- ordered Sr0.75Ba0.25S in P4/mmm, T = 300 K: ML-r2SCAN+rVV10 anharmonic phonon linewidth as a percentage of phonon frequency (weighted by heat capacity) 1.54
- Ca3CdON2 in P4/mmm, at 300 K: ML-r2SCAN anharmonic phonon linewidth as a percentage of phonon frequency (weighted by heat capacity) 2.26
- cadmium selenide CdSe2 in Pa-3, T = 300 K: ML-r2SCAN anharmonic phonon linewidth as a percentage of phonon frequency (weighted by heat capacity) 4.70
- GaAlMg2Sb2O8 in Imma, T = 300 K: ML-r2SCAN anharmonic phonon linewidth as a percentage of phonon frequency (weighted by heat capacity) 1.84
- Al2GeS5 in Pbam, T = 300 K: ML-r2SCAN anharmonic phonon linewidth as a percentage of phonon frequency (weighted by heat capacity) 1.73
- calcium scandium silver telluride CaScAgTe3 in P2_1/m, T = 300 K: ML-r2SCAN+rVV10 anharmonic phonon linewidth as a percentage of phonon frequency (weighted by heat capacity) 4.63
- PbCu2SiS4 in Pmn2_1, T = 300 K: ML-r2SCAN anharmonic phonon linewidth as a percentage of phonon frequency (weighted by heat capacity) 4.70
- AgCuCdGeS4 in I-4, at 300 K: ML-r2SCAN anharmonic phonon linewidth as a percentage of phonon frequency (weighted by heat capacity) 3.67
- gold aluminum chromium sulfide Au2AlCrS6 in C2/c, T = 300 K: ML-r2SCAN anharmonic phonon linewidth as a percentage of phonon frequency (weighted by heat capacity) 1.84
- calcium mercury telluride Ca2HgTe3 in Cc, T = 300 K: ML-r2SCAN+rVV10 anharmonic phonon linewidth as a percentage of phonon frequency (weighted by heat capacity) 5.14
- barium niobium oxide Ba2Nb2O7 in Fd-3m, T = 300 K: ML-r2SCAN anharmonic phonon linewidth as a percentage of phonon frequency (weighted by heat capacity) 6.39
- mercury beryllium telluride HgBeTe2 in P2, T = 300 K: ML-r2SCAN+rVV10 anharmonic phonon linewidth as a percentage of phonon frequency (weighted by heat capacity) 2.55
- C12H15NO6 in P2_1, T = 300 K: ML-r2SCAN anharmonic phonon linewidth as a percentage of phonon frequency (weighted by heat capacity) 5.46
- potassium iron hydride KFeH3 in Cmcm, T = 300 K: ML-r2SCAN+U anharmonic phonon linewidth as a percentage of phonon frequency (weighted by heat capacity) 2.73
- scandium indium oxide ScInO3 in P6_3cm, T = 300 K: ML-r2SCAN anharmonic phonon linewidth as a percentage of phonon frequency (weighted by heat capacity) 3.38
- MgSeO4 in Pnma, T = 300 K: ML-r2SCAN+U anharmonic phonon linewidth as a percentage of phonon frequency (weighted by heat capacity) 2.63
- Sr2ScTaS6 in P21/c, at 300 K: ML-r2SCAN+rVV10 anharmonic phonon linewidth as a percentage of phonon frequency (weighted by heat capacity) 3.80
- Ca2Sr4I9Br3 in C2/m, T = 300 K: ML-r2SCAN+rVV10 anharmonic phonon linewidth as a percentage of phonon frequency (weighted by heat capacity) 3.46
- cobalt aluminum oxide Co5AlO8 in R-3m, T = 300 K: ML-r2SCAN+U anharmonic phonon linewidth as a percentage of phonon frequency (weighted by heat capacity) 0.42
- Lu3AsO7 in C222_1, T = 300 K: ML-r2SCAN anharmonic phonon linewidth as a percentage of phonon frequency (weighted by heat capacity) 3.72
- gold chloride AuCl3 in Im-3, T = 300 K: ML-r2SCAN anharmonic phonon linewidth as a percentage of phonon frequency (weighted by heat capacity) 4.34
- Cs3InS3 in C2/m, at 300 K: ML-r2SCAN+rVV10 anharmonic phonon linewidth as a percentage of phonon frequency (weighted by heat capacity) 6.20
- Gd2SrS2O2 in P2_1, T = 300 K: ML-r2SCAN anharmonic phonon linewidth as a percentage of phonon frequency (weighted by heat capacity) 1.90
- Na3NbTe4 in P-43m, at 300 K: ML-r2SCAN+rVV10 anharmonic phonon linewidth as a percentage of phonon frequency (weighted by heat capacity) 5.94